Machine-learning estimates, not calculations

Task: estimate the ML-predicted r2SCAN+rVV10 result for I4/m Hf5Te4(110) on P-3m1 CaZn2P2(10-11) (remark: this method failed a lab check: work of separation).
Answer: work of separation 0.86 J/m²

Task: estimate the ML-predicted r2SCAN+rVV10 result for the CoPt (101) [P4/mmm]/ErAs (100) [Fm-3m] interface.
Answer: work of separation 2.39 J/m²